Properties predicted by machine learning for real and hypothetical materials.

formula & space group & theory & surface energy [J/m2] \\
\hline
WPdSr$_2$O$_6$(1 0 1) surface & I4/m & ML-DFT-r2SCAN & 1.0 \\